Estimates from a network trained on simulations for real and hypothetical materials (not first-principles results):

Task: estimate the ML-r²SCAN+rVV10 result for SnAgLiBr₆ (space group P312, No. 149).
Answer: c-axis hole effective mass 1.70 m_e